Within ML-HSE06, ClO₂F (P2₁2₁2₁) is found to have an electronic permittivity of 2.6.
ordered AgSnBr₁.₅Cl₁.₅ (R3) was studied in ML-r²SCAN, where its electronic permittivity by r2SCAN equals 4.3.
Bi₂ZnVO₆ (P4mm) was studied in ML-HSE06, where its electronic permittivity equals 5.2.
Within ML-r2SCANh, Ba5Mo9W6O50 (I4/mcm) is found to have an electronic permittivity of 3.3.
Within ML-r²SCAN, C₉H₁₂N₄O₄S (P1̄) is found to have an electronic permittivity by r2SCAN of 2.9.
Within ML-r2SCAN+U and PBEsol+U, SrNiSnO₄ (Imma) is found to have an electronic permittivity of 4.0.
Be₂₂ZnGe₅N₂₂ (Pmm2) was studied in ML-r²SCAN, where its electronic permittivity by r2SCAN equals 4.7.
Within ML-HSE06, LaAlS₃ (Pnma) is found to have an electronic permittivity of 6.9.
Within ML-HSE06, Ba₄MnSn₂Ge₂Bi (P1̄) is found to have an electronic permittivity of 14.
SrLa₂Se₄ (Cmcm) was studied in ML-HSE06, where its electronic permittivity equals 5.9.
Within ML-HSE06, FrHfMn₂GaF₁₂ (P2₁) is found to have an electronic permittivity of 2.2.
Within ML-HSE06, Rb2TeO3 (P63/m) is found to have an electronic permittivity of 2.6.